Estimated by a model fitted to DFT

{"formula": "quartz (SiO2)", "sg": "P3_221, trigonal", "case": "complex of a hafnium-on-silicon substitution and a gallium-on-oxygen substitution (Hf_{Si}–Ga_{O})", "xc": "ML-hybrid DFT (HSE06)", "remark": "shallow levels aren't counted", "triple donor level (3+/2+) above Ev [eV]": 1.81}
{"formula": "cubic Y2O3", "sg": "Ia-3, cubic", "case": "complex of a copper interstitial defect and a silicon-on-yttrium substitution (Cu_{i}–Si_{Y})", "xc": "ML-hybrid DFT (HSE06)", "remark": "shallow levels aren't counted", "transition level (4+/3+) above Ev [eV]": 0.25}
{"formula": "beta-Si3N4", "sg": "P6_3/m, hexagonal", "case": "complex of a tin-on-silicon substitution and a tin-on-silicon substitution (Sn_{Si}–Sn_{Si})", "xc": "surrogate hybrid DFT (HSE06)", "remark": "shallow levels aren't counted", "transition level (2−/4−) above Ev [eV]": 4.98}
{"formula": "wurtzite GaN", "sg": "P63mc", "case": "Sr on Ga's site next to a vacancy of N", "xc": "surrogate hybrid DFT (HSE06)", "remark": "shallow levels aren't counted", "transition level (2+/0) above Ev [eV]": 1.04}
{"formula": "3C-SiC", "sg": "F-43m, cubic", "case": "complex of an oxygen interstitial defect and a boron-on-carbon substitution (O_{i}–B_{C})", "xc": "estimated hybrid DFT (HSE06)", "remark": "shallow levels aren't counted", "double donor level (2+/1+) above Ev [eV]": 0.2}
{"formula": "theta-Al2O3", "case": "complex of a molybdenum-on-aluminum substitution and a carbon-on-oxygen substitution (Mo_{Al}–C_{O})", "xc": "surrogate hybrid DFT (HSE06)", "remark": "shallow levels aren't counted", "transition level (6+/5+) above Ev [eV]": 0.34}
{"formula": "diamond cubic Si", "case": "complex of a copper interstitial defect and a copper interstitial defect (Cu_{i}–Cu_{i})", "xc": "ML-predicted hybrid DFT (HSE06)", "remark": "shallow levels aren't counted", "donor level (1+/0) above Ev [eV]": 0.67}
{"formula": "2H-WS2", "sg": "P63/mmc", "case": "Mg on W's site next to Mo on W's site", "xc": "ML-predicted hybrid DFT (HSE06)", "remark": "shallow levels aren't counted", "acceptor level (0/1−) above Ev [eV]": 0.31}